compound, space group, case, functional, result
(012)-oriented Y₄NiSb surface, P2₁/m, -, an ML model of the study of adsorption in HSE06+D4 (starting from r2SCAN's structures), adsorption energy of H by HSE06+D4 -1.37 eV
Ru(101̄1)/monolayer ZrNCl junction, -, -, ML-r2SCAN+rVV10, unrelaxed work of separation 0.52 J/m²
MgAl2TeO6, C2/c, -, ML-r2SCAN, mean electron effective mass 1.50 m_e
AsB₂, P6/mmm, "interstitial B diffusion, path: the easiest", ML-r2SCAN on a learned potential's paths, migration barrier 0.49 eV